According to ML-r²SCAN with HSE06 band edges, Zr3In on Si(110), with segregated W (remark: this method failed a lab check) has an E_c − E_F at the interface of 0.32 eV.